Output of a DFT surrogate for known or invented materials (not simulated directly)

compound & space group & case & method & median mean free path Λ of thermal energy carriers [nm] \\
\hline
Sr3Al2N4 & Pnna & 300 K & ML-r²SCAN & 10.3 \\
RaSn3S6 & P21/m & 300 K & ML-r²SCAN+rVV10 & 21.1 \\
Ga2(PO4)(OH) & P21/c & 300 K & ML-r²SCAN & 31.4 \\
CsScZnTe3 & Cmcm & 300 K & ML-r²SCAN+rVV10 & 14.1 \\
Sr2CdS3 & Pmmn & 300 K & ML-r²SCAN+rVV10 & 23.1 \\
Mn2Fe3Hg2Bi4O16 & P21/m & 300 K & ML-r²SCAN+U & 17.9 \\
Zn4AsPN6 & Pnma & 300 K & ML-r²SCAN & 296 \\
MgCd2HgS4 & I-4 & 300 K & ML-r²SCAN+rVV10 & 38 \\
Li6MnBr8 & Fm-3m & 300 K & ML-r²SCAN+U & 10.5 \\
In2NbO5 & Pnma & at 300 K & ML-r²SCAN+U & 19.1 \\
La2CrO2Te2 & P-1 & 300 K & ML-r²SCAN & 15.6 \\
La3FeCuS7 & P63 & 300 K & ML-r²SCAN & 35.4 \\